Q: What does ML-RPBE give for the (131) surface of CoIr5 in Cmmm?
A: The CO adsorption energy using the revised PBE functional of Hammer, Hansen and Nørskov is -1.9 eV.

Task: estimate the ML model of the study of adsorption in HSE06+D4 (starting from r2SCAN+rVV10's structures) result for a (010)-oriented surface of lithium manganese indium sulfide LiMnIn$_4$S$_8$ in #8.
Answer: energy change on hydrogen adsorption using the HSE06 hybrid functional with Grimme's D4 dispersion -0.8 eV

Q: What does an ML model of the study of adsorption in HSE06 (starting from r2SCAN's structures) give for a (100)-oriented surface of strontium tin oxide Sr$_2$Sn$_3$O$_8$ in #12?
A: The HSE06 adsorption energy of H$_2$O is -0.9 eV.

Task: estimate the ML-RPBE result for a (110)-oriented surface of bcc Ga in #229.
Answer: CO adsorption energy using the revised PBE functional of Hammer, Hansen and Nørskov -0.1 eV

Q: What does ML-DFT-r2SCAN give for a (20$\bar{2}$1)-oriented surface of zirconium iron antimonide Zr$_6$FeSb$_2$ in #189?
A: The adsorption energy of COOH calculated with the r²SCAN functional is -3.1 eV.

Task: estimate the ML-DFT-r2SCAN result for a (100)-oriented surface of Ti-Ir compound TiIr$_5$ in #65.
Answer: r²SCAN adsorption energy of H -0.9 eV

Task: estimate the ML-BEEF-vdW, on RPBE's structures result for a (001)-oriented surface of Hf-Rh-Pt-Au compound HfRhPtAu in #119.
Answer: E$_{ads}$ of CO (BEEF-vdW) -1.1 eV

Task: estimate the ML model of the study of adsorption in HSE06+D4 (starting from r2SCAN+rVV10's structures) result for a (120)-oriented surface of K$_2$VSbTe$_2$S$_3$ in #40.
Answer: energy change on hydrogen adsorption using the HSE06 hybrid functional with Grimme's D4 dispersion -0.2 eV

Task: estimate the ML model of the study of adsorption in HSE06+D4 (starting from r2SCAN's structures) result for the (001) surface of Sc2Zr3Ge4 in Pnma.
Answer: ΔE$_{ads}$(OH) at the HSE06-D4 level -2.5 eV

Q: What does ML-RPBE give for a (10$\bar{1}$0)-oriented surface of tantalum iron boride Ta$_5$Fe$_3$B in #193?
A: The ΔE_H (RPBE) is -0.8 eV.

Q: What does an ML model of the study of adsorption in HSE06 (starting from r2SCAN's structures) give for the (11-20) surface of Ca3La2Y15Al24Ga16 in P-3m1?
A: The E$_{ad}$ of H using HSE06 is -0.9 eV.

Task: estimate the ML-RPBE result for a (100)-oriented surface of Pb-Bi compound Pb$_3$Bi in #51.
Answer: ΔE_O (RPBE) 0.9 eV

Task: estimate the ML-DFT-r2SCAN result for a (100)-oriented surface of yttrium iron oxide YFeO$_3$ in #62.
Answer: r²SCAN adsorption energy of O 2.0 eV

Q: What does ML-DFT-r2SCAN give for the (100) surface of Tl2Te3 in C2/c?
A: The adsorption energy of OH calculated with the r²SCAN functional is 0.9 eV.

Task: estimate the ML-RPBE result for a (110)-oriented surface of mercury cadmium oxide HgCd$_2$O$_3$ in #36.
Answer: CO adsorption energy using the revised PBE functional of Hammer, Hansen and Nørskov -0.4 eV

Task: estimate the ML-DFT-r2SCAN result for a (11$\bar{2}$0)-oriented surface of ordered ZnS$_{0.25}$Se$_{0.75}$ in #160.
Answer: r²SCAN adsorption energy of H 1.7 eV